{"compound": "MoO₆Y₂", "space_group": "I4₁/acd, no. 142", "method": "ML-r2SCAN", "average linear thermal expansion coefficient at 300 K [×10⁻⁶ K⁻¹]": 10.4}
{"compound": "La₂O₃", "space_group": "Ia-3, no. 206", "method": "ML-r2SCAN", "average linear thermal expansion coefficient at 300 K [×10⁻⁶ K⁻¹]": 7.5}
{"compound": "Cd₉Mg₃Se₁₄Sn₂", "space_group": "P-43m, no. 215", "method": "ML-r²SCAN+rVV10", "average linear thermal expansion coefficient at 300 K [×10⁻⁶ K⁻¹]": 4.1}
{"compound": "Ge₂Y", "space_group": "I4₁/amd, no. 141", "method": "ML-r²SCAN, quasi-harmonic to first order", "r2SCAN-calculated average linear thermal expansivity at T = 300 K [×10⁻⁶ K⁻¹]": 17.9}